Values estimated by a neural network (not calculations):

amorphous Al51Zr41Ta8 oxide
functional: ML-r2SCAN+rVV10
remark: a learned potential made the glass
Young's modulus: 143 GPa

GaN channel with an amorphous Ga0.7Mn0.3O1.65 dielectric
functional: ML-r2SCAN with hybrid band edges
remark: a learned potential made the glass; this method failed a lab check
electron barrier: 0.7 eV

glassy Co75Hf17Fe8 (at.%)
functional: ML-r²SCAN
remark: a learned potential made the glass
density: 10.4 g/cm³

amorphous Ge40In30Te30
functional: ML-r2SCAN+rVV10
remark: a learned potential made the glass
Young's modulus: 43 GPa

CrSn2Rh4(20-21) slab (#187)
functional: ML-RPBE
adsorption energy of O by RPBE: -0.1 eV

Tm2BiAuV4O16 (#115)
functional: ML-r²SCAN
bulk modulus: 132 GPa

Na2Cu2Si4O11 (P-1), (001) surface
functional: ML-r²SCAN
surface energy: 0.6 J/m2

Ga2AsP channel with an amorphous HfO1.71N0.19 dielectric
functional: ML-r2SCAN with hybrid band edges
remark: a learned potential made the glass; this method failed a lab check
electron barrier: 1.5 eV

Co3S2O8F5 (#4)
functional: ML-r2SCAN+U
energy of formation: -1.7 eV/atom

cubic CaSe(100)/rhombohedral Bi2Te3(0001) interface
functional: ML-r2SCAN+rVV10
remark: this method failed a lab check
work of separation: 0.3 J/m²

amorphous Ga53La28Al19 oxide
functional: ML-r²SCAN
remark: a learned potential made the glass
static dielectric constant: 15

Er5Si3 on InAlAs2(110)
functional: ML-r2SCAN with HSE06 band edges
remark: this method failed a lab check; 4f levels left out
electron barrier: 0.3 eV

Zr5C6 (#12)
functional: ML-r²SCAN
energy of formation: -0.8 eV/atom

Ti3Ni2La3 (P-62m)
functional: ML-r²SCAN
plasma frequency: 2.3 eV

BaZrN2 (#129), point defect Rb_Ba
functional: ML-DD-RSH-CAM
remark: further charges may be stable
transition level above valence band (0/-1): 0.2 eV

B3O3N(0001) slab (#176)
functional: ML-r²SCAN
surface energy: 0.1 J/m2